Estimated by a model fitted to DFT

{"formula": "diamond-cubic Ge", "case": "pair made of S on a lattice site and Na in an interstitial position", "xc": "ML-estimated HSE06", "binding energy (positive if they attract) (between neutral defects) [eV]": 0.65}
{"formula": "wurtzite AlN", "case": "pair made of a Mg-for-Al substitution and a N self-interstitial", "xc": "ML-estimated HSE06", "remark": "shallow levels aren't counted", "transition level above valence band (0/-1) [eV]": 2.86}